Estimates, from a fitted model

# ML-estimated volume per atom [Å³]; ML-estimated enthalpy of formation from the elements [eV/atom]
Cs2Se7O22: 16.03 -0.8
FeNiSi2 (P213): 11.21 -0.43
As7Se8F35: 17.12 -1.8
HoMn2Ir2 intermetallic: 16.81 -0.53
potassium scandium chloride (KScCl3): 25.8 -2.2
HfTe3Br5: 33.3 -0.9
cesium molybdenum cobalt oxide (CsMo2CoO8): 17.88 -1.9
Ti0.2Sn0.8O2: 11.54 -2.2
Na3Cu2SbO6 (No. 12): 11.36 -1.6
SnBi intermetallic: 30.7 -0.06
aluminum gold fluoride (AlAuF4) (No. 62): 12.87 -2.7
Cr3Ir5 intermetallic (No. 38): 13.52 -0.19
Ga2LuPd intermetallic (No. 63): 17.58 -0.8
C6Rb6O4N3: 20.9 -0.9
KAlAs3H5O12: 11.60 -1.7
Ga6H5IClO: 18.90 -0.49
NdNbO3: 12.96 -3.2
EuTlCu4 intermetallic: 16.89 -0.18
Sr2NiGe2S6O: 22.4 -1.3
ordered Eu2PBr0.75Cl0.25: 29.8 -1.9
Hg18H2Br2F5SbO2: 21.7 -0.48
DyCr2RbH4O10: 12.98 -1.9
Ti2CoO4: 11.05 -2.8
CuH4C6Br2O2: 13.44 -0.26